Task: estimate the ML-r2SCAN result for L21 ErAu$_2$In.
Answer: optical dielectric constant (real part, 633 nm) -19.1

Task: estimate the ML-r2SCAN result for tetragonal FeRh$_2$Ge$_2$ [I4/mmm, No. 139].
Answer: optical dielectric constant (real part, 633 nm) 2.8

Q: What does ML-r2SCAN give for cubic Nb$_6$SbPd [Pm-3, No. 200]?
A: The optical dielectric constant (real part, 633 nm) is -7.3.

Task: estimate the ML-r2SCAN result for hexagonal Y$_3$Zr$_3$FeSi$_2$ [P-62m, No. 189].
Answer: optical dielectric constant (real part, 633 nm) 1.0

Task: estimate the ML-r2SCAN result for monoclinic Ca$_3$MgIn$_3$Si$_2$ [P2/m, No. 10].
Answer: optical dielectric constant (real part, 633 nm) -1.8

Q: What does ML-r2SCAN give for Sc6MoAsP2W2 [Pm]?
A: The optical dielectric constant (real part, 633 nm) is 6.7.

Q: What does ML-r2SCAN give for Y3NiSi3 [Fmm2]?
A: The optical dielectric constant (real part, 633 nm) is 3.9.

Q: What does ML-r2SCAN give for Hf3NbFe4 [P42/mmc]?
A: The optical dielectric constant (real part, 633 nm) is 6.5.

Q: What does ML-r2SCAN give for monoclinic Sr$_3$In$_4$Ga$_2$ [C2/m, No. 12]?
A: The optical dielectric constant (real part, 633 nm) is 0.8.

Task: estimate the ML-r2SCAN result for orthorhombic Ca$_4$Cu$_3$Au [Pmm2, No. 25].
Answer: optical dielectric constant (real part, 633 nm) -8.6

Q: What does ML-r2SCAN give for orthorhombic RuMoAs$_{12}$ [Amm2, No. 38]?
A: The optical dielectric constant (real part, 633 nm) is 19.3.

Q: What does ML-r2SCAN give for monoclinic Ag$_5$In$_2$Al$_2$ [C2/m, No. 12]?
A: The optical dielectric constant (real part, 633 nm) is -18.5.